Machine-learning estimates, not calculations

tetragonal NiF2(100)/rhombohedral CuRhO2(10-14) interface by ML-predicted r2SCAN+rVV10 → W_sep 1.5 J/m^2
rhombohedral CdCN2(01-12)/tetragonal Sr2ZnN2(001) interface by ML-predicted r2SCAN+rVV10 → W_sep 0.67 J/m^2